Surrogate-model predictions

At the estimated r²SCAN+rVV10 level, silica(001) [I4̄2d] covered by tetragonal tantalum dioxide (100) (remark: this method failed a lab check: work of separation) shows a W_sep of 2.23 J m⁻².

At the estimated r²SCAN+rVV10 level, orthorhombic bismuth trifluoride (101) covered by hexagonal rhenium(0001) (remark: this method failed a lab check: work of separation) shows a W_sep of 1.02 J m⁻².

At the estimated r²SCAN+rVV10 level, fcc rhodium(110) covered by L12 NbIr₃(110) shows a W_sep of 6.79 J m⁻².

According to estimated r²SCAN+rVV10, orthorhombic Hf₃AlN(021) covered by hexagonal ruthenium(101̄0) has a W_sep of 5.31 J m⁻².

At the estimated r²SCAN+rVV10 level, rhombohedral ferric oxide (101̄1) covered by Ruddlesden-Popper Ba₂ZrS₄(001) shows a W_sep of 1.04 J m⁻².

At the estimated r²SCAN+rVV10 level, cubic barium fluoride (111) covered by PbFCl-type calcium hydride bromide (001) shows a W_sep of 0.25 J m⁻².

According to estimated r²SCAN+rVV10, tetragonal molybdenum dioxide (101) covered by trigonal silicon ditelluride (0001) has a W_sep of 0.84 J m⁻².

At the estimated r²SCAN+rVV10 level, hafnium(0001) on a N-terminated ditantalum nitride (112̄1) (ε-Fe2N structure) substrate (remark: this method has passed no lab check, and failed one on pairs that react) shows a W_sep of 4.47 J m⁻².

At the estimated r²SCAN+rVV10 level, orthorhombic aluminum titanate (010) covered by rhombohedral iron borate (101̄4) shows a W_sep of 0.81 J m⁻².

At the estimated r²SCAN+rVV10 level, cubic zinc selenide (100) covered by cubic barium stannate (110) shows a W_sep of 0.89 J m⁻².

According to estimated r²SCAN+rVV10, monoclinic Ag₂SiS₃(001) covered by hexagonal tungsten carbide (101̄0) (remark: this method failed a lab check: work of separation) has a W_sep of 0.9 J m⁻².

According to estimated r²SCAN+rVV10, hexagonal Hf₃Al₃C₅(0001) covered by tetragonal niobium arsenide (001) has a W_sep of 3.42 J m⁻².

At the estimated r²SCAN+rVV10 level, B20 PdGa(100) covered by fcc gold(110) shows a W_sep of 2.36 J m⁻².

At the estimated r²SCAN+rVV10 level, hexagonal scandium diboride (112̄0) covered by fcc platinum(111) shows a W_sep of 5.34 J m⁻².

According to estimated r²SCAN+rVV10, tetragonal MnPd(101) covered by tetragonal Zr₃Te(110) has a W_sep of 3.74 J m⁻².

At the estimated r²SCAN+rVV10 level, AlB2-type ytterbium disilicide (112̄0) covered by hexagonal Nb₄AlC₃(0001) shows a W_sep of 3.15 J m⁻².

At the estimated r²SCAN+rVV10 level, rhombohedral potassium bromate (112̄0) covered by hexagonal hafnium(101̄1) (remark: this method failed a lab check: work of separation) shows a W_sep of 8.15 J m⁻².

At the estimated r²SCAN+rVV10 level, Os(0001) on SrF2(110) (fluorite structure) (remark: this method failed a lab check: a work of adhesion's change between two substrates) shows a W_sep of 0.49 J m⁻².

According to estimated r²SCAN+rVV10, orthorhombic LiC(011) covered by tetragonal Ir₃Si(001) (remark: this method failed a lab check: work of separation) has a W_sep of 2.59 J m⁻².

At the estimated r²SCAN+rVV10 level, titanium(0001) on a molybdenum diboride (101̄4) (rhombohedral molybdenum diboride structure) substrate (remark: this method has passed no lab check, and failed one on pairs that react) shows a W_sep of 5.36 J m⁻².

According to estimated r²SCAN+rVV10, cubic potassium hexachlorostannate (111) covered by wurtzite copper(I) iodide (101̄0) has a W_sep of 0.2 J m⁻².

At the estimated r²SCAN+rVV10 level, orthorhombic Pd₃S(110) covered by orthorhombic TaNi₃(010) shows a W_sep of 4.4 J m⁻².

According to estimated r²SCAN+rVV10, Pd(111) on TaN-ended Ta2N(−12−11) (ε-Fe2N structure) (remark: this method has passed no lab check, and failed one on pairs that react) has a W_sep of 4.57 J m⁻².

According to estimated r²SCAN+rVV10, cubic strontium sulfide (100) covered by hexagonal LaGa₂(101̄2) (remark: this method failed a lab check: work of separation) has a W_sep of 0.9 J m⁻².

According to estimated r²SCAN+rVV10, hexagonal molybdenum ditelluride (0001) covered by α-Al(110) (remark: this method failed a lab check: work of separation) has a W_sep of 0.45 J m⁻².

At the estimated r²SCAN+rVV10 level, monoclinic zirconium tritelluride (001) covered by fcc platinum(111) shows a W_sep of 1.51 J m⁻².

According to estimated r²SCAN+rVV10, cubic cadmium selenide (110) covered by tetragonal tin dioxide (110) has a W_sep of 0.52 J m⁻².

At the estimated r²SCAN+rVV10 level, orthorhombic dicalcium stannide (100) covered by cubic cesium hydride (110) shows a W_sep of 0.71 J m⁻².

At the estimated r²SCAN+rVV10 level, orthorhombic molybdenum diphosphide (111) covered by trigonal tantalum hemicarbide (011̄1) shows a W_sep of 3.36 J m⁻².

According to estimated r²SCAN+rVV10, Pnma PdSi(101) on Fm-3m TiC(100) has a W_sep of 2.33 J m⁻².

According to estimated r²SCAN+rVV10, hexagonal tungsten diboride (101̄2) covered by trigonal titanium diselenide (0001) has a W_sep of 1.1 J m⁻².

At the estimated r²SCAN+rVV10 level, rhombohedral MgAl₂Se₄(0001) covered by orthorhombic calcium orthostannate (010) shows a W_sep of 0.34 J m⁻².